{"formula": "Ga4Bi3P", "sg": "I-42m", "xc": "ML-r2SCAN+rVV10", "formation energy [eV/atom]": -0.06}